Surrogate-model predictions

surrogate HSE06 gives Na replacing a Ti atom next to a S atom occupying an O site in rutile TiO2 [P42/mnm] a binding energy at E_F = mid-gap of 0.37 eV. ML-HSE06 predicts that a complex of the Cr interstitial and an extra Li atom between lattice sites at nearest-neighbour separation in β-Si3N4 [P63/m] (remark: shallow levels aren't counted) has a ε(+1/0) − E_V of 4.12 eV. estimated HSE06 gives C on O's site next to Zn on Zr's site in monoclinic ZrO2 [P21/c] a reaction energy gain for C_O(+3) + Zn_Zr(-2) → C_O–Zn_Zr(+1) of 2.82 eV. surrogate HSE06 gives the Al_C-F_C complex in 4H-SiC [P63mc] (remark: shallow levels aren't counted) a transition level above valence band (+3/+2) of 0.03 eV. estimated r2SCAN predicts that Ta in interstitial configuration [+2] in GaP (zinc-blende) has a migration barrier of 1.88 eV. ML-estimated HSE06 gives F on O's site next to Te on O's site in ferroelectric orthorhombic HfO2 a binding energy of the -3 complex of 1.08 eV. ML-estimated HSE06 gives the Al_B-Zn_B pair in zinc-blende BAs a binding energy when E_F lies at the conduction band's bottom of -0.08 eV. ML-HSE06 predicts that the Y_Ga-Cu_i complex in β-Ga2O3 [C2/m] (remark: shallow levels aren't counted) has a +2/+1 charge-state transition energy above the VBM of 1.84 eV. estimated HSE06 predicts that the 1NN complex of the F_i defect with the K interstitial in silicon has a complex binding energy with E_F at the conduction band's bottom of 0.86 eV. ML-predicted HSE06 predicts that the Lu_Ge-V_O pair in rutile GeO2 [P42/mnm] has an energy released by the reaction Lu_Ge(-1) + v_O(+2) → Lu_Ge–v_O(+1) of 1.4 eV. surrogate HSE06 predicts that F occupying one O site paired with Nb at a site normally held by Al at nearest-neighbour distance in α-Al2O3 has a binding energy with pair and constituents neutral of 1.85 eV. ML-HSE06 predicts that a complex of a nitrogen vacancy and interstitial copper in cubic BN has an equilibrium binding energy at the valence band's top of -0.7 eV. ML-predicted r2SCAN predicts that mobile interstitial Si, q = 0 in SnO [P4/nmm] (tetragonal) has a kinetic barrier to long-range diffusion of 0.91 eV. ML-estimated HSE06 predicts that the first-neighbour pair formed by Zr occupying one Si site and one Mg atom in place of a host Si atom in zinc-blende SiGe [F-43m] (an ordered alloy) has a E_B (neutral) of 0.14 eV. surrogate HSE06 predicts that one Fe atom in place of a host Hf atom and the N-on-O substitution side by side in Hf0.5Zr0.5O2 in hafnia's polar orthorhombic form, with Hf and Zr in alternate (001) planes has a binding energy (positive if they attract) (Fe_Hf(0) + N_O(+5) → Fe_Hf–N_O(+5)) of 1.6 eV. estimated r2SCAN predicts that mobile interstitial B [+1] in SiO2 (α-quartz) has a rate-limiting migration barrier of 1.69 eV.